Task: estimate the ML-HSE06 result for Li incorporated on the Cd sublattice in MgCd2Te3 [Cc] (remark: further charges may be stable).
Answer: charge-state transition level (−1/0) referenced to the VBM 0.1 eV

Task: estimate the ML-r2SCAN with HSE06 band edges result for P incorporated on the S sublattice in Mn2SSe [I-42d] (remark: further charges may be stable).
Answer: charge-state transition level (−1/0) referenced to the VBM 1.1 eV

Q: What does ML-HSE06 give for Na incorporated on the Sr sublattice in Li4SrP2 [R-3m] (remark: further charges may be stable)?
A: The charge-state transition level (−1/0) referenced to the VBM is 0.0 eV.

Q: What does ML-r2SCAN+rVV10 with HSE06 band edges give for Te on La's site in GaLa3Te6 [Cm] (remark: further charges may be stable)?
A: The charge-state transition level (−1/0) referenced to the VBM is 0.6 eV.